Surrogate-model predictions

surrogate r²SCAN+rVV10 predicts that CoSi(100) on a TmAu(100) substrate has a work of separation of 3.4 J/m^2.
surrogate r²SCAN+rVV10 gives Nb$_{2}$Se(100) on a Pd(100) substrate a work of separation of 3.2 J/m^2.
surrogate r²SCAN+rVV10 gives Hf(0001) on TiSi$_{2}$(010) (C54 structure) (remark: this method has passed no lab check, and failed one on pairs that react) a work of separation of 4 J/m^2.
surrogate r²SCAN+rVV10 gives β-Co(100) on a Ti(10-10) substrate a work of separation of 5.4 J/m^2.
surrogate r²SCAN+rVV10 predicts that Pd$_{2}$Si(11-21) on a LaRh$_{2}$(111) substrate has a work of separation of 3 J/m^2.
surrogate r²SCAN+rVV10 gives TiC(100) on a SbI$_{3}$(0001) substrate (remark: this method failed a lab check: work of separation) a work of separation of 0.4 J/m^2.
surrogate r²SCAN+rVV10 predicts that Ba$_{2}$TiO$_{4}$(001) on a ScPdSb(110) substrate has a work of separation of 1.1 J/m^2.
surrogate r²SCAN+rVV10 gives Pnma TiB(001) on Fm-3m Pb(100) a work of separation of 2.1 J/m^2.